Calculated results with some random noise added

The N-on-O substitution adjacent to the Zn_In substitutional defect in bixbyite In2O3 (Ia-3) was studied in approximate HSE06, where its binding energy (positive if they attract) (N_O(+4) + Zn_In(-1) → N_O–Zn_In(+3)) equals 2.97 eV. Within approximate HSE06, a nearest-neighbor pair of a missing O atom and a Ba atom occupying a Hf site in m-HfO2 is found to have a binding energy (positive if they attract) (Ba_Hf(-2) + v_O(+1) → Ba_Hf–v_O(-1)) of 1.54 eV. Within approximate HSE06, La on Zr's site next to a vacancy of O in HfZrO4 (Pc) (an ordered alloy) is found to have a E(+2/+1) − E_VBM of 0.61 eV. Within approximate HSE06, vacancy-mediated Hf diffusion in Ga2O3 (C2/m) (β-phase, on Ga's site, paired with a vacancy of Ga, charge -2) (remark: r2SCAN's barrier changed by -0.35 eV from the smaller supercell to the larger, so it may not be converged in the cell's size) is found to have a long-range migration barrier (along [0 1 0]) of 2.72 eV. Within approximate HSE06, gallium replacing an aluminum atom paired with a V_Al vacancy in wurtzite AlN (remark: Ga_Al–v_Al can rearrange into a lower defect; v_Al can rearrange into a lower defect) is found to have a binding energy (positive if they attract) (Ga_Al(0) + v_Al(-2) → Ga_Al–v_Al(-2)) of 0.22 eV. Within approximate HSE06, a nearest-neighbor pair of substitutional Ca on the Al sublattice and Ca in place of one Al atom in sapphire (Al2O3) (remark: the host may rearrange around Ca_Al–Ca_Al(+2)) is found to have a binding energy (positive if they attract) (Ca_Al(+1) + Ca_Al(+1) → Ca_Al–Ca_Al(+2)) of 0.77 eV. Cl replacing a C atom paired with P on the Si site in 4H-SiC was studied in approximate HSE06, where its binding energy (positive if they attract) (Cl_C(+1) + P_Si(+1) → Cl_C–P_Si(+2)) equals 1.36 eV. Within approximate HSE06, Ga replacing a Zr atom next to Hf substituting for Zr in baddeleyite (ZrO2) is found to have a neutral-state association energy of 0.14 eV. Within approximate HSE06, a scandium atom occupying a magnesium site paired with an oxygen vacancy in rock-salt MgO is found to have a fixed-charge binding energy for Sc_Mg(0) + v_O(0) → Sc_Mg–v_O(0) of 0.9 eV. The Se_Si-N_i complex in silicon was studied in approximate HSE06, where its E_B (neutral) equals 1.69 eV. F on O's site next to Y on Hf's site in hafnon, HfSiO4 was studied in approximate HSE06 (remark: the host may rearrange around F_O–Y_Hf(-2); the host may rearrange around F_O(-1)), where its pair binding energy at total charge -2 equals -0.12 eV. The nearest-neighbour pair of C occupying one O site and Mg at a site normally held by Si in α-quartz SiO2 was studied in approximate HSE06 (remark: C_O–Mg_Si(-4) may not be converged), where its binding energy of the pair in charge state -4 equals -3.86 eV. Cd on Ga's site next to F on N's site in wurtzite GaN was studied in approximate HSE06, where its E(+1/-1) − E_VBM equals 2.89 eV.